{"compound": "cubic HeB2Hf2O7(100) slab", "space_group": "Fd-3m, cubic", "method": "ML-r2SCAN", "surface formation energy [J/m²]": 1.01}
{"compound": "amorphous gallium-silicon-tellurium (11 at.% Ga, 16 at.% Si and 73 at.% Te)", "method": "ML-HSE06", "remark": "a learned potential made the glass", "estimated electronic gap not counting tail states [eV]": 1.48}
{"compound": "lead zirconate/LaxY1−xScO3 (x = 0.5) heterostructure grown on Sr0.5Pb0.5SnO3(001)", "method": "an ML model of a dielectric-dependent hybrid + spin-orbit coupling", "remark": "this method failed a lab check", "band offset CBM(second layer) − CBM(first layer) [eV]": 1.98}
{"compound": "cubic Nd2Ge2O7(111) slab", "space_group": "Fd-3m, cubic", "method": "ML-r2SCAN", "remark": "4f levels left out", "ionization energy [eV]": 5.99}